Estimates for ideal, clean interfaces

## film of ZrPtGe (100) on ZrMo$_{2}$ (100)
estimated r2SCAN+rVV10 results
work of separation: 4 J m⁻²

## Im-3m Ta(110) on P-3m1 Ac2O3(0001)
estimated r2SCAN+rVV10 results
remark: this method failed a lab check: work of separation
work of separation: 1.8 J m⁻²